The numbers that follow are not calculations or measurements: all are machine-learned estimates of what the specified method would give. Some random noise has been added.

With ML-predicted HSE06, the neutral-state binding energy for one Ca atom in place of a host Si atom and O at a site normally held by Si in adjacent positions in the SiGe lattice is 2.5 eV.
The ML-predicted HSE06 number for the interstitial binding energy (relative to the existing neutral cluster and a distant neutral interstitial, positive if bound) of the S3V cluster in silicon after capturing the O_i defect is about 1.5 eV.
For the Na_i defect next to the W_Si substitutional defect in silicon, the ML-predicted HSE06 binding energy (energy released when two neutral defects form a neutral pair) is 1.5 eV.
The predicted incremental interstitial binding energy for interstitial Au bound to a vacant site bordered by one P in substitutional positions in Ge (remark: all defects neutral), using ML-predicted HSE06, is 4.7 eV.
Here the neutral-state binding energy for the Pt-on-Ge substitution next to Mn occupying one Si site in SiGe, ordered as zinc blende (the real alloy is random) is given by ML-predicted HSE06 as 0.9 eV.
Method: ML-predicted HSE06; property: neutral-state binding energy; structure: SiGe, ordered as zinc blende (the real alloy is random) containing a single Sb atom replacing Ge and an extra Cu atom between lattice sites as nearest neighbours; value: about 0.2 eV.
The complex binding energy (sum of the two neutral formation energies minus that of the neutral pair) obtained with ML-predicted HSE06 for Mo on a host lattice site and a substitutional Ru atom in adjacent positions in the Si (Fd-3m) lattice is about 0.98 eV.
The ML-predicted HSE06 result for the trapping energy (energy released when the neutral cluster binds one more neutral interstitial) of interstitial Pd attached to a vacancy decorated with two As on adjacent substitutional sites in germanium is 2.94 eV.
For the complex formed when the W interstitial joins the PV cluster in Ge (Fd-3m), the interstitial trapping energy (energy before capture minus energy after, neutral charge states throughout) at the ML-predicted HSE06 level of theory is 3.8 eV.
In the ML-predicted HSE06 description of Br on the Si sublattice and substitutional Te in adjacent positions in the silicon lattice, the binding energy (cost of moving the two defects far apart, all species neutral) is 2.1 eV.
